Machine-learning estimates for possibly hypothetical materials (not calculations):

| compound | symmetry | case | theory | remark | result |
|---|---|---|---|---|---|
| MgSr2Te3 | Cc | - | ML-r2SCAN+rVV10 | - | predicted logarithmic volume derivative of the minimum direct bandgap 2.40 eV |
| CoGaS$_3$ | P-1 | - | ML-r2SCAN+U | - | vib. free energy (50 K) 44.6 meV/atom |
| Hf13CuMo6N9O2 | Cmcm | - | ML-DFT (r2SCAN) | - | absorptive part of the interband relative permittivity at 2 eV 16.4 |
| Ca2Sn | Pnma | interstitial H, in the growth that favours it most | ML-r2SCAN with HSE06 band edges | further charges may be stable | E$_{form}$ at the VBM (q = -1) 0.66 eV |
| Ca$_4$F$_{13}$LaMg | P6$_3$mc | - | ML-DFT (r2SCAN) | - | strongest IR peak position 293 1/cm |
| GeKTbTe$_4$ | P2$_1$ | - | ML-r2SCAN+rVV10 and r2SCAN | - | Fröhlich α (holes) 1.12 |
| KLiTe | Pnma | - | ML-r2SCAN+rVV10 | - | vib. free energy (298 K) -34 meV/atom |
| AuK$_3$Se$_2$ | R-3c | - | ML-r2SCAN + SOC | - | spin-splitting coefficient α for conduction electrons 0.0000 eV Å |